Machine-learning estimates for possibly hypothetical materials.

compound & symmetry & system & functional & remark & result \\
\hline
Pm-3m SrTiO3(110) on Imm2 Cu2GeTe3(010) & - & - & ML-r²SCAN+rVV10 & this method failed a lab check & work of separation (WoS) 0.52 J/m2 \\
a-SiO2/a-HfO2 interface with Pa–Ti oxide interlayer (cation ratio 50:50, total cation dose 3.6×10¹⁴ cm⁻²) & - & - & ML-r2SCAN & a learned potential made the glass; this method failed a lab check; the HfO2 is largely crystalline & Vt shift -0.150 V \\
amorphous Co–N–H (54 at.% Co, 14 at.% N and 32 at.% H, density 1.639 g/cm³) & - & - & ML-r²SCAN+rVV10 & a learned potential made the glass & Young's modulus of elasticity 97 GPa \\
AgCd2InS4 & I-42m & Sr on Ag's site, in the growth that favours it most & ML-r²SCAN+rVV10 with HSE06 band edges & further charges may be stable & formation energy (EF = Eg/2) 1.01 eV \\
amorphous Ag79Hf21 oxide & - & - & ML-r2SCAN & a learned potential made the glass & DC dielectric constant 17.7 \\
rhombohedral Zr2Au3Cd3 & R3m & neutral V_Cd, Cd-rich limit & ML-r2SCAN & - & E_f 0.87 eV \\
cubic PdClSe & P213 & - & ML-PBEsol with spin–orbit coupling & - & resistivity ρ at 300 K 89 μΩ cm \\
amorphous Al–Ga–As–Se (13 at.% Al, 12 at.% Ga, 39 at.% As and 36 at.% Se) & - & - & ML-r²SCAN with HSE06's shift & a learned potential made the glass; this method failed a lab check & predicted Eg (Tauc) 1.44 eV \\
monoclinic LaMgGeBr & P2/m & - & ML-r²SCAN+rVV10 & - & average electron effective mass 0.53 m₀ \\
hexagonal Ti4N5(0001) slab & P63/mmc & - & ML-PBEsol & - & vacuum work function 6.09 eV \\
interface of GaAsP (P content 37.5%) with InAlP (In content 6.25%), coherently strained to (001)-oriented GaAs & - & - & ML-HSE06 with spin–orbit coupling & this method failed a lab check & valence band discontinuity ΔEv (positive if higher in GaAs0.625P0.375) 0.77 eV \\
tetragonal GdSn2(103) slab & I41/amd & - & ML-r2SCAN & - & vacuum work function 3.96 eV \\
orthorhombic MnAlZrO5 & Cmc21 & - & ML-r2SCAN & - & electronic part of the relative permittivity (εel) 4.40 \\
orthorhombic BaSrGa4 & Ibca & - & ML-r2SCAN & - & bulk elastic modulus 42.4 GPa \\
hexagonal Sr2Pd4SnGa3 & P63/mmc & - & ML-r2SCAN & - & bulk elastic modulus 82 GPa \\
orthorhombic TlBiHgTe3 & Cmcm & - & ML-r2SCAN & - & bulk elastic modulus 23.8 GPa \\